Estimates, from a fitted model

# ML-estimated band gap [eV]; ML-estimated volume per atom V₀ [Å³/atom]
Ba3Sn0.5Bi2.5Se8, 0.77 30.7
Ba4Sn2.98Pt0.02S9Cl2, 2.4 28.4
Al2SnBr0.9Cl5.1O, 4.6 27.4
Mg2Al1.4B0.6O5, 7.5 9.63
Zn0.3Ga0.7P0.12S0.88, 2.6 20.8
KCaB5O9 (P21/c), 4.8 11.70
In0.33Ga0.67P (F-43m), 2.1 21.9
SnSb1.9Bi0.1Te4 (R-3m), 0.33 31.9
Ga0.83Y0.17Se, 1.8 24.8
K2Ba3C3O9F2, 6.1 15.81
CdBrF, 4.7 20.4
Nb4Cu3In2O16, 2.3 11.63
CuH2TeO5, 3.1 10.27
Ag3Nb3Si2O13, 3.3 12.29
PbMnN2, 0.56 14.31
Bi1.59Sb0.41YO4Cl, 2.2 16.43